Estimates for ideal, clean interfaces

ML-estimated r2SCAN+rVV10 run on P4/mmm FeNi(001) on R-3m Bi(01-12) finished: work of separation = 2.36 J/m²
ML-estimated r2SCAN+rVV10 run on P-6m2 NbN(10-10) on Pm-3m Sc3InN(110) finished: work of separation = 2.45 J/m²
ML-estimated r2SCAN+rVV10 run on Bi₂Ru₂O₇ (100) (Fd3̄m)/Cu₃Au (100) (Pm3̄m) stack finished: work of separation = 1.85 J/m²
ML-estimated r2SCAN+rVV10 run on ScNbO₄ (110) (P2/c)/SiC (110) (F4̄3m) stack finished: work of separation = 2.18 J/m²